A fitted model's guesses for real and hypothetical materials:

amorphous Sn17.2Si13.1Zn2.4In1.7O65.6 | ML-r2SCAN+rVV10 (remark: a learned potential made the glass) | Young's modulus: 91 GPa
AgNi2Y2 (space group No. 71) | ML-r²SCAN | predicted bandgap: 0.00 eV
TiGe2(111)/ZnSiAs2(100) | ML-r2SCAN+rVV10 (remark: this method failed a lab check) | W_sep: 1.05 J/m2
crystalline TiHfN2 gate on a-HfSiO4, with 7 O/nm² at the interface | ML-r²SCAN (remark: a learned potential made the glass) | unrelaxed Wad: 3.36 J/m2
Hf5Si3(10-10) contact to As2O5(100) | ML-r2SCAN+rVV10 with HSE06 band edges (remark: this method failed a lab check) | electron injection barrier: 0.03 eV
Mg(0001)/K2Te(110) | ML-r2SCAN+rVV10 (remark: this method failed a lab check) | W_sep: 0.38 J/m2
amorphous Hf15.2Si9.5La6.1Ta3O66.2 | ML-r2SCAN with HSE06's shift (remark: a learned potential made the glass; this method failed a lab check) | predicted Tauc bandgap Eg: 5.46 eV
Na2BaGeO4 (space group Pc) | ML-r²SCAN | me*: 0.43 m₀
PtSe2 monolayer supported on Ru(11-20) | ML-r2SCAN+rVV10 | work per unit area to rigidly separate the interface: 3.88 J/m2
La2NiB10O19 (space group No. 5), interstitial Ni diffusion, ion charge: 2, path: the easiest | ML-HSE06 on a learned potential's paths | migration barrier Em: 1.60 eV
AlBe2PN4 (space group No. 82) | ML-r2SCAN+rVV10 | predicted bandgap: 4.17 eV
GaS monolayer supported on AuIn2(111) | ML-r2SCAN+rVV10 with HSE06 band edges (remark: this method failed a lab check) | electron injection barrier: 0.60 eV
Nb4Li2O11 (space group No. 15) | ML-r²SCAN | direction-averaged coefficient of linear thermal expansion (CLTE) at 300 K: 7.9 ppm/°C
AlHgSbS (space group No. 160) | ML-r2SCAN+rVV10 | mh*: 0.35 m₀
PtZn4Mn (space group No. 10) | ML-r²SCAN | formation energy per atom: -0.28 eV per atom
La3Sc3In2S6O6 (space group P42mc) | ML-r²SCAN | ion-clamped dielectric constant: 5.77
LaAsTe(100) grown on MoSe2(0001) | ML-r2SCAN+rVV10 with HSE06 band edges | valence band offset ΔEv (positive if lower in MoSe2): 1.12 eV
SrH2(011) grown on hexagonal ZnS(0001)A [4H polytype] | ML-r2SCAN+rVV10 with HSE06 band edges | valence band offset ΔEv (positive if lower in ZnS): -0.55 eV
(11-1) AgYCa2S4 surface (space group No. 10) | ML-r2SCAN+rVV10 | VBM depth below vacuum: 4.84 eV
Ba6In9Pd4Pt2 (space group Immm) | ML-r²SCAN | formation energy per atom: -0.69 eV per atom
Ni5CaB2 (space group No. 71) | ML-r²SCAN | formation energy per atom: -0.29 eV per atom
BaTa2O6 (barium metatantalate) (space group No. 62), vacancy-mediated Ba self-diffusion, ion charge: 2, path: the easiest | ML-HSE06 on a learned potential's paths | migration barrier Em: 2.98 eV
Pd8Ni6Fe9 (space group No. 65) | ML-r²SCAN | predicted bandgap: 0.00 eV
Al3Ni4Lu2 (space group No. 64) | ML-r²SCAN | unscreened plasma frequency: 3.33 eV